These calculated values have been blurred a little, so none is exact

At the approximate HSE06 hybrid DFT level, N_O–Al_Zr in monoclinic ordered Hf0.5Zr0.5O2 [Pc] (ordered arrangement of the alloy atoms) shows a binding energy of the complex (Al_Zr[-] + N_O[2+] -> (Al_Zr-N_O)[+], energy cost of separating the pair) of 1.66 eV.
According to approximate r2SCAN meta-GGA, Ge interstitial migration in zinc-blende GaAs (q = 0) has a ΔE_m for 3D migration of 1.03 eV.
According to approximate HSE06 hybrid DFT, Ge on La's site next to Hf on La's site in hexagonal La2O3 [P-3m1] has a binding energy of the complex (Ge_La[+] + Hf_La[+] -> (Ge_La-Hf_La)[2+], energy cost of separating the pair) of 0.38 eV.
At the approximate HSE06 hybrid DFT level, Ag interstitial migration in rhombohedral YOF (q = +1) shows a ΔE_m for 3D migration of 3.14 eV.
At the approximate HSE06 hybrid DFT level, P_Si–Au_Si in diamond cubic Si (remark: at or just beyond a band edge in HSE06) shows a (+/2+) defect level below the bottom of the conduction band of 0.84 eV.
At the approximate r2SCAN meta-GGA level, S migration by the vacancy mechanism in SiC [F-43m] (3C, on Si's site, paired with a vacancy of Si, charge 0, unpaired electrons: 2) shows a ΔE_m for 3D migration of 4.67 eV.
At the approximate HSE06 hybrid DFT level, N_Se–N_Se in 2H-WSe2 (remark: N_Se–N_Se(-1) has its parts in two layers; N_Se–N_Se(-2) has its parts in two layers) shows a (2-/-) defect level below the bottom of the conduction band of 1.18 eV.
At the approximate HSE06 hybrid DFT level, Va_N–Be_Al in wurtzite AlN [P63mc] shows a binding energy of the complex (Be_Al[0] + Va_N[2+] -> (Be_Al-Va_N)[2+], energy cost of separating the pair) of 3.25 eV.